Surrogate-model predictions

1. diamond-cubic Ge (space group Fd-3m), Si on Ge's site next to interstitial Cl: surrogate DFT-HSE06 binding energy (positive if they attract) (Si_Ge(0) + Cl_i(+1) → Si_Ge–Cl_i(+1)) 0.28 eV
2. ZrSiO4 (space group I41/amd), F on O's site next to F on O's site: surrogate DFT-HSE06 binding energy (positive if they attract) (Fermi level at the valence band's top) -0.18 eV
3. cubic GaAs, As–Re defect pair (As_Ga–Re_Ga): estimated DFT-HSE06 binding energy (positive if they attract) (As_Ga(+1) + Re_Ga(+1) → As_Ga–Re_Ga(+2)) 0.12 eV
4. α-Al2O3, Si–Sn defect pair (Si_Al–Sn_Al): surrogate DFT-HSE06 binding energy (positive if they attract) (between neutral defects) 2.65 eV
5. low quartz (SiO2), Sn–Te defect pair (Sn_Si–Te_O): ML-predicted DFT-HSE06 binding energy (positive if they attract) (Fermi level at the valence band's top) 2.17 eV
6. monoclinic ZrO2 (space group P21/c), C–Mo defect pair (C_Zr–Mo_Zr): estimated DFT-HSE06 binding energy (positive if they attract) (between neutral defects) 0.46 eV
7. o-HfO2 (space group Pca21), K–Na defect pair (K_Hf–Na_i): ML-estimated DFT-HSE06 binding energy (positive if they attract) (between neutral defects) 5.2 eV
8. wurtzite GaN (space group P63mc), Ca on Ga's site next to Ta on Ga's site: estimated DFT-HSE06 binding energy (positive if they attract) (Fermi level at the valence band's top) 0.65 eV
9. 2H-WSe2 (space group P63/mmc), Ti–Cl defect pair (Ti_W–Cl_i): ML-estimated DFT-HSE06 binding energy (positive if they attract) (between neutral defects) 1.92 eV
10. zinc-blende ZnSe, N–Sn defect pair (N_Se–Sn_Zn): ML-estimated DFT-HSE06 binding energy (positive if they attract) (Fermi level at the valence band's top) 1.26 eV
11. c-In2O3, As–Sc defect pair (As_O–Sc_In): ML-DFT-HSE06 binding energy (positive if they attract) (As_O(+3) + Sc_In(0) → As_O–Sc_In(+3)) 0.58 eV
12. 4H-SiC, Mg–Cr defect pair (Mg_C–Cr_i): surrogate DFT-HSE06 binding energy (positive if they attract) (Mg_C(-2) + Cr_i(+1) → Mg_C–Cr_i(-1)) 1.95 eV
13. HfZrO4 (space group Pc), Be on Zr's site next to In on Hf's site, an ordered alloy: ML-DFT-HSE06 binding energy (positive if they attract) (Fermi level at the conduction band's bottom) -0.05 eV
14. C (space group Fd-3m), Mg on C's site next to interstitial Na: ML-estimated DFT-HSE06 binding energy (positive if they attract) (Mg_C(-2) + Na_i(+1) → Mg_C–Na_i(-1)) 3.44 eV
15. 2H-MoS2, Ga–C defect pair (Ga_Mo–C_i): surrogate DFT-HSE06 binding energy (positive if they attract) (Fermi level at the valence band's top) 1.87 eV
16. MgO (space group Fm-3m), Cu–H defect pair (Cu_Mg–H_i): ML-DFT-HSE06 binding energy (positive if they attract) (between neutral defects) 3.35 eV
17. diamond cubic Si (space group Fd-3m), Ga–Se defect pair (Ga_Si–Se_Si): estimated DFT-HSE06 binding energy (positive if they attract) (between neutral defects) 1.89 eV
18. beta-Ga2O3 (space group C2/m), vacancy of Ga next to interstitial N: estimated DFT-HSE06 binding energy (positive if they attract) (Fermi level at mid-gap) 3.53 eV
19. zinc-blende InP, Ga–Y defect pair (Ga_P–Y_In): estimated DFT-HSE06 binding energy (positive if they attract) (Ga_P(+4) + Y_In(0) → Ga_P–Y_In(+4)) 0.19 eV
20. rhombohedral perovskite LaAlO3, Fe–Re defect pair (Fe_Al–Re_La): surrogate DFT-HSE06 binding energy (positive if they attract) (Fe_Al(0) + Re_La(+2) → Fe_Al–Re_La(+2)) 0.24 eV
21. wurtzite ZnO (space group P63mc), Li–Zr defect pair (Li_Zn–Zr_Zn): ML-DFT-HSE06 binding energy (positive if they attract) (between neutral defects) 3.51 eV
22. sphalerite (ZnS), C–Na defect pair (C_Zn–Na_i): estimated DFT-HSE06 binding energy (positive if they attract) (C_Zn(+2) + Na_i(+1) → C_Zn–Na_i(+3)) -0.57 eV
23. w-AlN, C–Mn defect pair (C_N–Mn_Al): ML-DFT-HSE06 binding energy (positive if they attract) (C_N(+3) + Mn_Al(+2) → C_N–Mn_Al(+5)) 0.26 eV
24. 2H-WS2, Ba–N defect pair (Ba_W–N_S): estimated DFT-HSE06 binding energy (positive if they attract) (Ba_W(0) + N_S(-1) → Ba_W–N_S(-1)) 0.86 eV
25. A-La2O3, F–Co defect pair (F_O–Co_i): surrogate DFT-HSE06 binding energy (positive if they attract) (F_O(+1) + Co_i(-1) → F_O–Co_i(0)) 0.39 eV
26. cubic Sc2O3, Cd–H defect pair (Cd_Sc–H_i): ML-DFT-HSE06 binding energy (positive if they attract) (Cd_Sc(0) + H_i(+1) → Cd_Sc–H_i(+1)) 0.26 eV
27. InGaZnO4 (space group P2/m), Si–Co defect pair (Si_In–Co_i), alloy with ordered site occupancy: ML-predicted DFT-HSE06 binding energy (positive if they attract) (between neutral defects) 0.01 eV